{"formula": "KScMn3Se8O22", "sg": "No. 148", "xc": "ML-r²SCAN+U and HSE06", "electronic permittivity": 3.4}
{"formula": "K2MnTe2", "sg": "No. 62", "xc": "ML-DFT (r2SCAN)", "electronic permittivity by r2SCAN": 4.4}
{"formula": "ThS2", "sg": "No. 14", "xc": "ML-DFT (r2SCAN)", "electronic permittivity by r2SCAN": 8}
{"formula": "MgSn7Nb8O28", "sg": "No. 5", "xc": "ML-hybrid DFT (HSE06)", "electronic permittivity": 5.0}
{"formula": "AlIn8Ga7N16", "sg": "P-1", "xc": "ML-DFT (r2SCAN)", "electronic permittivity": 6.5}
{"formula": "YSbO4", "sg": "Pnc2", "xc": "ML-hybrid DFT (HSE06)", "electronic permittivity": 3.7}
{"formula": "Ca2MgGe2O7", "sg": "No. 14", "xc": "ML-DFT (r2SCAN)", "electronic permittivity": 3.0}
{"formula": "Be3Al2SeS5", "sg": "No. 146", "xc": "ML-hybrid DFT (HSE06)", "electronic permittivity": 4.8}
{"formula": "RuTa3O9", "sg": "No. 14", "xc": "ML-hybrid DFT (HSE06)", "electronic permittivity": 5.7}
{"formula": "CsCoO2", "sg": "No. 167", "xc": "ML-hybrid DFT (HSE06)", "electronic permittivity": 3.8}
{"formula": "ThHf3Zr4TeS23", "sg": "No. 6", "xc": "ML-hybrid DFT (HSE06)", "electronic permittivity": 6.6}
{"formula": "V2H6C7S7O13", "sg": "No. 15", "xc": "ML-DFT (r2SCAN)", "electronic permittivity by r2SCAN": 3.6}
{"formula": "Mg3ZrS4", "sg": "No. 194", "xc": "ML-DFT (r2SCAN)", "electronic permittivity by r2SCAN": 9}
{"formula": "CuGa2VN4", "sg": "No. 121", "xc": "ML-DFT (r2SCAN)", "electronic permittivity by r2SCAN": 10}
{"formula": "HoCu2AgSnS5", "sg": "No. 2", "xc": "ML-DFT (r2SCAN)", "electronic permittivity": 9}
{"formula": "Mg34HgZnSe36", "sg": "No. 164", "xc": "ML-hybrid DFT (HSE06)", "electronic permittivity": 6.0}
{"formula": "Fr2KMn2F7", "sg": "No. 139", "xc": "ML-hybrid DFT (HSE06)", "electronic permittivity": 2.4}
{"formula": "LaTaO4", "sg": "No. 141", "xc": "ML-DFT (r2SCAN)", "electronic permittivity": 3.6}
{"formula": "RaSrPdO3", "sg": "No. 12", "xc": "ML-DFT (r2SCAN)", "electronic permittivity": 5.5}
{"formula": "Sr2Cd6Sn10Ge3Te24", "sg": "No. 121", "xc": "ML-r²SCAN and r²SCAN+rVV10", "electronic permittivity": 15}
{"formula": "Y3SO7", "sg": "C2221", "xc": "ML-hybrid DFT (HSE06)", "electronic permittivity": 4.0}
{"formula": "C2H12N6O6S2Zn", "sg": "No. 43", "xc": "ML-hybrid DFT (HSE06)", "electronic permittivity": 2.5}
{"formula": "TiCr2Sb2O10", "sg": "I41/a", "xc": "ML-DFT (r2SCAN)", "electronic permittivity by r2SCAN": 5.5}
{"formula": "K2PtTeSe", "sg": "No. 8", "xc": "ML-hybrid DFT (HSE06)", "electronic permittivity": 5.7}